Surrogate-model predictions for real and hypothetical materials (not simulated directly).

Task: estimate the ML-DFT-r2SCAN result for AlCe3S in Pm-3m, cubic (remark: without LO-TO splitting).
Answer: highest phonon wavenumber at q = 0 (without LO–TO splitting) 273 cm⁻¹

Task: estimate the ML-DFT-r2SCAN result for NiNb3C4 in Immm, orthorhombic (remark: without LO-TO splitting).
Answer: highest phonon wavenumber at q = 0 (without LO–TO splitting) 744 cm⁻¹